Li5NCl2 [Immm] was studied in ML-DFT (r2SCAN), where its highest zone-centre LO frequency equals 706 1/cm.